Predictions of a model fitted to DFT (not first-principles results):

According to ML-r²SCAN, Pt2Rb2Ge in R-3m has an interband part of Im ε(ω) at a photon energy of 2 eV of 5.51.
According to ML-r²SCAN, Hf6BaN8 in P2/m has an interband part of Im ε(ω) at a photon energy of 2 eV of 0.97.